Estimated by a model fitted to DFT

{"formula": "Ca (001) on top of LaInO3 (010) (orthorhombic perovskite type)", "xc": "ML-r²SCAN+rVV10", "remark": "this method failed a lab check: a work of adhesion's change between two substrates", "interfacial cleavage energy [J/m²]": 3.39}
{"formula": "Cu (111) deposited on LaNi2 (100)", "xc": "ML-r²SCAN+rVV10", "work of separation (WoS) [J/m²]": 2.98}
{"formula": "Sn (100) on top of B-terminated MgB2 (10−14) (aluminium diboride type)", "xc": "ML-r²SCAN+rVV10", "remark": "this method has passed no lab check, and failed one on pairs that react", "interfacial cleavage energy [J/m²]": 1.33}
{"formula": "Fm-3m Cu(111) on P63/mmc GaSe(0001)", "xc": "ML-r²SCAN+rVV10", "remark": "this method failed a lab check: work of separation", "work of separation (WoS) [J/m²]": 0.59}
{"formula": "SrZnF4 (001) deposited on Sb2S3 (100)", "xc": "ML-r²SCAN+rVV10", "work of separation (WoS) [J/m²]": 0.28}
{"formula": "ScSb (100) deposited on HoTe (100)", "xc": "ML-r²SCAN+rVV10", "work of separation (WoS) [J/m²]": 1.39}
{"formula": "Re (10-11) deposited on TaP (103)", "xc": "ML-r²SCAN+rVV10", "work of separation (WoS) [J/m²]": 4.51}
{"formula": "Ba2Nb5O9 (001) deposited on BiCuS2 (001)", "xc": "ML-r²SCAN+rVV10", "remark": "this method failed a lab check: work of separation", "work of separation (WoS) [J/m²]": 1.23}
{"formula": "Al (111) on top of Si-terminated V3Si (111) (A15 type)", "xc": "ML-r²SCAN+rVV10", "remark": "this method has passed no lab check, and failed one on pairs that react", "interfacial cleavage energy [J/m²]": 2.83}
{"formula": "Pm-3m FeCo(110) on I-42d ZnSiAs2(110)", "xc": "ML-r²SCAN+rVV10", "remark": "this method failed a lab check: work of separation", "work of separation (WoS) [J/m²]": 2.56}
{"formula": "FeRh (110) deposited on Zn2SnO4 (001) [spinel (100)]", "xc": "ML-r²SCAN+rVV10", "remark": "this method failed a lab check: work of separation", "work of separation (WoS) [J/m²]": 2.24}
{"formula": "Al (111) on top of NbN (001) (rock salt type)", "xc": "ML-r²SCAN+rVV10", "remark": "this method has passed no lab check, and failed one on pairs that react", "interfacial cleavage energy [J/m²]": 1.76}